Predictions of a model fitted to DFT for real and hypothetical materials:

[ML-r2SCAN+rVV10 with HSE06 band edges] Cmcm BaPd(010) on I41/amd TiO2(101) (remark: this method failed a lab check): n-type Schottky barrier = 0.1 eV
[ML-r2SCAN+rVV10 with HSE06 band edges] I41/amd Sn(100) on Fm-3m SrO(100) (remark: this method failed a lab check): n-type Schottky barrier = 2.0 eV
[ML-r2SCAN+rVV10 with HSE06 band edges] I4/mmm NbGa3(101) on Pm-3m LaAlO3(110) (remark: this method failed a lab check): n-type Schottky barrier = 0.9 eV
[ML-r2SCAN+rVV10 with HSE06 band edges] face-centered cubic Pd(100) contact on orthorhombic Gd₃GaO₆(110) (remark: this method failed a lab check; 4f levels left out): n-type Schottky barrier = 2.8 eV
[ML-r2SCAN+rVV10 with HSE06 band edges] monoclinic MoTe₂(001) contact on cubic InP(110) (remark: this method failed a lab check): n-type Schottky barrier = 0.6 eV
[ML-r2SCAN+rVV10 with HSE06 band edges] Fm-3m ZrB12(100) on R-3m Ba3As2O8(0001) (remark: this method failed a lab check): n-type Schottky barrier = 1.3 eV
[ML-r2SCAN+rVV10 with HSE06 band edges] face-centered cubic Al(111) contact on trigonal Nd₂O₂S(0001) (remark: this method failed a lab check; 4f levels left out): n-type Schottky barrier = 0.8 eV
[ML-r2SCAN+rVV10 with HSE06 band edges] hexagonal SrAg₅(0001) contact on trigonal SiO₂(011̄1) (remark: this method failed a lab check): n-type Schottky barrier = 3.2 eV
[ML-r2SCAN+rVV10 with HSE06 band edges] I41md NbP(001) on F-43m GaAs(110) (remark: this method failed a lab check): n-type Schottky barrier = 0.9 eV
[ML-r2SCAN+rVV10 with HSE06 band edges] P-6m2 WN(10-10) on Fm-3m CaS(100) (remark: this method failed a lab check): n-type Schottky barrier = 2.2 eV
[ML-r2SCAN+rVV10 with HSE06 band edges] hexagonal La(0001) contact on cubic BaS(100) (remark: this method failed a lab check): n-type Schottky barrier = 0.1 eV
[ML-r2SCAN+rVV10 with HSE06 band edges] Imm2 Cu2SnTe3(010) on I4/mmm Ba2ZnN2(001) (remark: this method failed a lab check): n-type Schottky barrier = 0.9 eV
[ML-r2SCAN+rVV10 with HSE06 band edges] Pm-3m ZrRh3(110) on C2/m Al2O3(100) (remark: this method failed a lab check): n-type Schottky barrier = 2.2 eV
[ML-r2SCAN+rVV10 with HSE06 band edges] cubic YbHg(100) contact on cubic SrO(100) (remark: this method failed a lab check): n-type Schottky barrier = 0.6 eV
[ML-r2SCAN+rVV10 with HSE06 band edges] tetragonal Ba₂Nb₅O₉(001) contact on B3 BeTe(111)B, fit 2 (remark: this method failed a lab check): n-type Schottky barrier = 1.2 eV
[ML-r2SCAN+rVV10 with HSE06 band edges] I41/amd MoB(001) on Fm-3m PbS(100) (remark: this method failed a lab check): n-type Schottky barrier = -0.2 eV
[ML-r2SCAN+rVV10 with HSE06 band edges] marcasite-type NiSb₂(010) contact on cubic BAs(111)B (remark: this method failed a lab check): n-type Schottky barrier = 1.5 eV
[ML-r2SCAN+rVV10 with HSE06 band edges] Pbam Y4C5(100) on I-42d SiO2(101) (remark: this method failed a lab check): n-type Schottky barrier = 2.3 eV
[ML-r2SCAN+rVV10 with HSE06 band edges] cubic NiAl(111) contact on cubic SrS(100) (remark: this method failed a lab check): n-type Schottky barrier = 0.8 eV
[ML-r2SCAN+rVV10 with HSE06 band edges] P-6m2 NbN(10-10) on I4/mmm Ba2SnO4(001) (remark: this method failed a lab check): n-type Schottky barrier = 2.4 eV
[ML-r2SCAN+rVV10 with HSE06 band edges] hexagonal Sr(0001) contact on cubic LiBr(100) (remark: this method failed a lab check): n-type Schottky barrier = 1.4 eV
[ML-r2SCAN+rVV10 with HSE06 band edges] tetragonal TiAl₃(112) contact on M'-type GdTaO₄(001) (remark: this method failed a lab check; 4f levels left out): n-type Schottky barrier = 1.2 eV
[ML-r2SCAN+rVV10 with HSE06 band edges] tetragonal PdHg(110) contact on cubic RuSi(110) (remark: this method failed a lab check): n-type Schottky barrier = 0.4 eV
[ML-r2SCAN+rVV10 with HSE06 band edges] Fm-3m Al(110) on Fm-3m PbPo(110), fit 2 (remark: this method failed a lab check): n-type Schottky barrier = -0.4 eV
[ML-r2SCAN+rVV10 with HSE06 band edges] monoclinic NbAs₂(001) contact on rhombohedral BaTiF₆(101̄0) (remark: this method failed a lab check): n-type Schottky barrier = 0.5 eV
[ML-r2SCAN+rVV10 with HSE06 band edges] hexagonal FeSn(0001) contact on cubic MgAl₂O₄(100) (remark: this method failed a lab check): n-type Schottky barrier = 3.1 eV
[ML-r2SCAN+rVV10 with HSE06 band edges] TiSi₂(010) [Cmcm] contact on cubic PbSe(110) (remark: this method failed a lab check): n-type Schottky barrier = -0.3 eV
[ML-r2SCAN+rVV10 with HSE06 band edges] Ccce AuSn4(110) on Fm-3m LiI(110) (remark: this method failed a lab check): n-type Schottky barrier = 2.9 eV
[ML-r2SCAN+rVV10 with HSE06 band edges] orthorhombic YSi(111) contact on B1 MgO(100) (remark: this method failed a lab check): n-type Schottky barrier = 2.8 eV
[ML-r2SCAN+rVV10 with HSE06 band edges] tetragonal CuAu(101) contact on cubic NaF(100) (remark: this method failed a lab check): n-type Schottky barrier = 4.2 eV
[ML-r2SCAN+rVV10 with HSE06 band edges] trigonal Sb₂Te(0001) contact on cubic BeSe(110) (remark: this method failed a lab check): n-type Schottky barrier = 1.4 eV
[ML-r2SCAN+rVV10 with HSE06 band edges] monoclinic NbSb₂(001) contact on tetragonal ZnF₂(110) (remark: this method failed a lab check): n-type Schottky barrier = 1.1 eV